Machine-learning estimates (not calculations):

Ni3P(110)/Bi4Si3O12(110) contact; ML-r2SCAN+rVV10 with HSE06 band edges (remark: this method failed a lab check); electron barrier 2.26 eV
Ti(0001)/GaO2H(100) contact; ML-r2SCAN+rVV10 with HSE06 band edges (remark: this method failed a lab check); electron barrier 0.58 eV